{"compound": "film of C2/c CaAl4O7 (110) on Fm-3m LiCl (100)", "method": "ML-r2SCAN+rVV10", "remark": "this method failed a lab check", "interfacial work of separation [J/m^2]": 0.99}
{"compound": "Ca4FePt3", "space_group": "Pmm2", "method": "ML-DFT (r2SCAN)", "rigidity modulus [GPa]": 27.3}